Surrogate-model predictions

estimated HSE06 run on monoclinic HfO2 [P21/c], one B atom in place of a host Hf atom next to the Re_Hf substitutional defect finished: binding energy associated with B_Hf(-1) + Re_Hf(0) → B_Hf–Re_Hf(-1) = 0.29 eV